Predictions of a model fitted to DFT (not first-principles results)

Ti5Bi3 [P63/mcm], (0001) surface | ML-r2SCAN+rVV10 | surface energy γ 1.05 J m-2
CdV2O6 (cadmium metavanadate) [C2/m, monoclinic], (20-1)-oriented surface, from the bulk band edges | ML-HSE06 | valence band maximum below the vacuum level 9.50 eV
Al3Co2Li3Pt3Sb6 [I-42m, tetragonal] | ML-r2SCAN | bulk resistivity at room temperature 30.4 μΩ·cm
melt-quenched amorphous 84SiO2-9.6SrO-4.8P2O5-1.6Al2O3 (mol%) | ML-r2SCAN with HSE06's shift (remark: a learned potential made the glass; this method failed a lab check) | estimated Tauc-plot optical bandgap 7.17 eV
Li2Mn4Cr3N7 [Amm2] | ML-r2SCAN+rVV10 | B0 145 GPa
bilayer VAgP2S6 | ML-r2SCAN+rVV10 (remark: this method failed a lab check) | reversible work of separation per unit interface area 0.249 J m-2
AlGePd4 (010) [Pmc21, orthorhombic] | ML-r2SCAN | work function Φ 4.58 eV
AlO (aluminum monoxide) [R-3m, rhombohedral] | ML-r2SCAN | B0 76 GPa
AuSn4 (010)/Ta2C (10-10) interface | ML-r2SCAN+rVV10 (remark: this method failed a lab check) | work of separation (WoS) 3.37 J m-2
C15H18N2O4S [P-1, triclinic] | ML-r2SCAN | B0 11.8 GPa
B6HfMgPtTi [R-3m, rhombohedral] | ML-r2SCAN | average linear thermal expansion coefficient at room temperature 7.1 ppm/K
KLaTe2 [R-3m, rhombohedral], Ho_Te, Δμ at the growth limit of lowest defect ΔHf | ML-r2SCAN+rVV10 with HSE06 band edges (remark: further charges may be stable) | defect formation energy with EF halfway between the VBM and CBM 2.07 eV